Within ML-r2SCAN, ZrAgSi (P31m) is found to have a dip reflectance of 44.2 %.
orthorhombic Sr10Ca5MgIn2Ga12Ge6 (Immm) was studied in ML-r2SCAN, where its dip reflectance equals 47.2 %.
Within ML-r2SCAN, cubic Mg3SnTh (Pm-3m) is found to have a dip reflectance of 51.9 %.
tetragonal CeRhZnSn2 (P4/nmm) was studied in ML-r2SCAN, where its dip reflectance equals 43.8 %.
tetragonal CrRuFe (I4mm) was studied in ML-r2SCAN, where its dip reflectance equals 59.7 %.
Within ML-r2SCAN+rVV10, tetragonal BaLa4S5 (I4/mmm) is found to have a dip reflectance of 9.9 %.
Within ML-r2SCAN, tetragonal Mg4PtAl3 (P4/mmm) is found to have a dip reflectance of 69.9 %.
Within ML-r2SCAN, hexagonal BaCo2Si (P63/mmc) is found to have a dip reflectance of 41.1 %.